Surrogate-model predictions

surrogate r2SCAN+rVV10 run on Ni2Ge(100) deposited on WC(11-20) finished: work of separation = 3.63 J/m²
surrogate r2SCAN+rVV10 run on Ba2Nb5O9(001) deposited on Sn(110) finished: work of separation = 1.03 J/m²
surrogate r2SCAN+rVV10 run on P-3m1 CaZn2As2(0001) on P-31m SrSb2O6(11-20) finished: work of separation = 0.89 J/m²
surrogate r2SCAN+rVV10 run on Ca4Sb2O(001) deposited on BaHfN2(001) finished: work of separation = 0.49 J/m²
surrogate r2SCAN+rVV10 run on Mo3B2(100) deposited on VN(100) finished: work of separation = 3.23 J/m²
surrogate r2SCAN+rVV10 run on Sr(001)/ZrSiO4(101) (zircon structure) interface (remark: this method failed a lab check: a work of adhesion's change between two substrates) finished: work of separation = 1.39 J/m²
surrogate r2SCAN+rVV10 run on tetragonal BaTiO3(110) deposited on LiCoO2(10-14) finished: work of separation = 1.19 J/m²
surrogate r2SCAN+rVV10 run on Sr4As2O(001) deposited on CdF2(111) finished: work of separation = 0.91 J/m²
surrogate r2SCAN+rVV10 run on SrHg(100) deposited on La2O2S(01-11) (remark: this method failed a lab check: work of separation) finished: work of separation = 0.86 J/m²
surrogate r2SCAN+rVV10 run on Pm-3m FeNi3(110) on R-3c AlF3(10-14) (remark: this method failed a lab check: work of separation) finished: work of separation = 0.85 J/m²
surrogate r2SCAN+rVV10 run on TiO2(110) [P42/mnm] deposited on Mg2Si(110) finished: work of separation = 1.74 J/m²
surrogate r2SCAN+rVV10 run on BiTi8O7(010) deposited on CaSnF6(11-20) (remark: this method failed a lab check: work of separation) finished: work of separation = 1.91 J/m²